Rough figures, taken from calculations and perturbed at random

HfO2 (Pca21), N on O's site next to Ta on Hf's site by approximate DFT-HSE06 (remark: some electrons of N_O–Ta_Hf(-8) may be the host's own; N_O–Ta_Hf(-8) may not be converged; some electrons of Ta_Hf(-5) may be the host's own; Ta_Hf(-5) may not be converged) => binding energy (positive if they attract) (N_O(-1) + Ta_Hf(-5) + 2 e⁻ → N_O–Ta_Hf(-8)) -0.88 eV
monoclinic zirconium oxide (P21/c, no. 14), Cl hopping between interstitial positions, monoclinic, singly negative by approximate DFT-r2SCAN (remark: The r2SCAN search in 240 sites also met a path whose top is at only about 1.1 eV) => migration barrier (within the (1 0 0) plane) 2.14 eV
4H-carborundum, C-Ga pair (C_{Si}–Ga_{Si}) by approximate DFT-HSE06 => binding energy (positive if they attract) (Fermi level at the conduction band's bottom) -0.22 eV
β-gallia (C2/m, no. 12), In-vacancy pair (In_{Ga}–V_{O}) by approximate DFT-HSE06 => binding energy (positive if they attract) (In_Ga(0) + v_O(0) → In_Ga–v_O(0)) 0.52 eV
alpha-Al2O3 (R-3c), F on O's site next to interstitial O by approximate DFT-HSE06 (remark: F_O–O_i(-1) has rearranged away from the named sites) => binding energy (positive if they attract) (Fermi level at the conduction band's bottom) 2.75 eV
wurtzite gallium(III) nitride (P63mc, no. 186), vacancy-H pair (V_{Ga}–H_{i}) by approximate DFT-HSE06 => binding energy (positive if they attract) (between neutral defects) 5.63 eV
HfZrO4 (Pc), Si on Hf's site next to a vacancy of Zr, an ordered alloy by approximate DFT-HSE06 (remark: Si_Hf–v_Zr(0) can rearrange into a lower defect; the host may rearrange around Si_Hf–v_Zr(0); Si_Hf–v_Zr can rearrange into a lower defect; v_Zr(0) can rearrange into a lower defect; the host may rearrange around v_Zr(0); v_Zr can rearrange into a lower defect) => binding energy (positive if they attract) (between neutral defects) 0.87 eV
elemental silicon-I, Sn-Li pair (Sn_{Si}–Li_{i}) by approximate DFT-HSE06 => binding energy (positive if they attract) (Sn_Si(0) + Li_i(+1) → Sn_Si–Li_i(+1)) 0.06 eV
wurtzite AlN (P63mc), Zn on Al's site next to Zn on Al's site by approximate DFT-HSE06 => transition level below conduction band (+1/0) 5.27 eV